Surrogate-model predictions

compound & method & work of separation [J/m²] \\
\hline
P42/mnm ZnF2(100)/R-3m AgScO2(0001) junction & ML-predicted r²SCAN+rVV10 & 0.5 \\